Neural-network predictions for known or invented materials:

With ML-r²SCAN+rVV10 shifted to the HSE06 gap, we obtain for Cs5U2Cu3Ag4Se10 in C2/m a direct-transition absorption onset at α = 1 × 10⁴ cm⁻¹ of 1.59 eV.
Calculations on Cr<sub>6</sub>Ge<sub>3</sub>Bi<sub>6</sub>Mo<sub>4</sub>O<sub>39</sub> in Pnnm with ML-r²SCAN shifted to the HSE06 gap yield a direct-transition absorption onset at α = 1 × 10⁴ cm⁻¹ of 2.21 eV.